Every entry in this file is a machine-learned estimate of what the listed functional would return, not a calculated or measured result. Some random noise has been added.

For the Y3Si5/Ge(001) heterointerface hosting an interstitial Hf atom (remark: an idealized interface), the dopant segregation energy (positive if the dopant prefers the semiconductor interior to every interface site) at the ML-r²SCAN level of theory is -1.6 eV.
The table lists the ML-r²SCAN bulk-to-interface transfer energy (dopant energy at the best interface site minus that in the semiconductor) for Ru at an interstitial site where Pd5In3 meets Si(111) (remark: an idealized interface) as -1.9 eV.
As for Pt at an interstitial site at the interface of Pt3Si on SiGe(110) (remark: an idealized interface), the dopant segregation energy with ML-r²SCAN comes out at about -2.91 eV.
Next is the In-on-Si substitution at the interface of Si(001) with an overlayer of NiGe (remark: an idealized interface), where ML-r²SCAN puts the interfacial segregation energy (energy at the preferred interface site, taking the semiconductor interior as zero) at -1.53 eV.
Within the ML-r²SCAN approximation, the segregation energy per dopant atom for the Cl interstitial at the interface between Sb and Si(111) (remark: an idealized interface) takes the value -4.5 eV.
Using ML-r²SCAN, we find that the solute segregation energy (energy with the dopant at its preferred interface site less that with it in the semiconductor) for the B_Si substitutional defect sitting between the PdSn3 film and the Si(001) surface (remark: an idealized interface) is -0.3 eV.
We consider the Sr/Ge(001) interface with an interstitial Co atom (remark: an idealized interface), for which the ML-r²SCAN segregation energy (final minus initial energy as the dopant leaves the semiconductor interior for the best interface site) is -1.5 eV.
ML-r²SCAN predicts the bulk-to-interface segregation energy for one Al atom in an interstitial position placed at the Pd3P-on-SiGe(001) interface (remark: an idealized interface) to be -3.3 eV.
Based on ML-r²SCAN, the bulk-to-interface transfer energy (dopant energy at the best interface site minus that in the semiconductor) for Ta3Sn on Si(110) with interstitial Fe at the interface (remark: an idealized interface) is estimated at -2.9 eV.
In ML-r²SCAN, the best-site segregation energy associated with Ga occupying one Si site placed at the Ga-on-Si(111) interface (remark: an idealized interface) is -0.60 eV.
For one Zr atom in an interstitial position placed at the a-Ta0.8Zr0.2O2.4-on-SiGe3(001) interface (remark: an idealized interface; a learned potential made the glass), the energy of segregation (dopant at the optimal interface site minus dopant in the semiconductor) expected from ML-r²SCAN is -3.0 eV.
The predicted interfacial dopant segregation energy for one N atom in an interstitial position at the junction of PtGe (MnP type) and Si(001) (remark: an idealized interface), using ML-r²SCAN, is about -2.2 eV.
